Approximate values from a learned model for real and hypothetical materials.

Crystal & Symmetry & Case & Functional & Remark & Result \\
\hline
Ir(100)/1L-WSSe (S side down) & - & - & ML-r2SCAN+rVV10 & - & work of separation without relaxation 1.65 J/m^2 \\
Ru₂Si₃ (ruthenium sesquisilicide) & Pbcn & As_{Si} center & ML-DFT-HSE06 & further charges may be stable & (0/1+) defect level above the top of the valence band 1.07 eV \\
Mn3V2Co6O19 & P1 & - & ML-HSE06 with spin-orbit coupling where it matters, over all directions & - & electron effective mass m* 5.0 m_0 \\
BaSnGe & P6₃/mmc & - & ML-DFT-r2SCAN & - & estimated VBM–CBM gap 0.00 eV \\